# Values estimated by a neural network for known or invented materials (not calculations)

Q: What does ML-DFT-r2SCAN give for Hf4FeTi in P4/mmm, no. 123?
A: The plasma frequency is 3.29 eV.

Q: What does ML-DFT-r2SCAN give for Cr3Ni10Ag5 in P-1, no. 2?
A: The plasma frequency is 2.55 eV.

Q: What does ML-DFT-r2SCAN give for Ti4InGa11 in P4mm?
A: The plasma frequency is 3.79 eV.

Task: estimate the ML-DFT-r2SCAN result for CaGe11Al in C2/m, no. 12.
Answer: plasma frequency 2.66 eV

Task: estimate the ML-DFT-r2SCAN result for Ba3Be3In in Cmcm, no. 63.
Answer: plasma frequency 2.16 eV

Task: estimate the ML-DFT-r2SCAN result for Au15AlGe4 in Ibam, no. 72.
Answer: plasma frequency 4.37 eV

Task: estimate the ML-r²SCAN+rVV10 result for Bi2GaSnTe6 in P-3m1, no. 164.
Answer: plasma frequency 1.87 eV

Q: What does ML-DFT-r2SCAN give for Y2WC2 in C2/m?
A: The plasma frequency is 2.61 eV.

Q: What does ML-DFT-r2SCAN give for BaAl3Si2Ni2Pd in C2/m, no. 12?
A: The plasma frequency is 4.07 eV.

Q: What does ML-DFT-r2SCAN give for Rh3V2La2 in P2_1/c, no. 14?
A: The plasma frequency is 1.72 eV.

Q: What does ML-DFT-r2SCAN give for Ru5Co6Ag in Immm, no. 71?
A: The plasma frequency is 3.44 eV.

Task: estimate the ML-DFT-r2SCAN result for Ru2PdAu16 in R3m, no. 160.
Answer: plasma frequency 4.06 eV

Q: What does ML-r²SCAN+rVV10 give for Mg3AuC in P21/m?
A: The plasma frequency is 4.68 eV.

Q: What does ML-DFT-r2SCAN give for Sc4Ga4C2F3 in P1, no. 1?
A: The plasma frequency is 3.12 eV.

Task: estimate the ML-DFT-r2SCAN result for Ba2AuIn7 in P4mm, no. 99.
Answer: plasma frequency 4.13 eV

Task: estimate the ML-DFT-r2SCAN result for La3Sm4Fe3Si10 in I-42m, no. 121.
Answer: plasma frequency 1.35 eV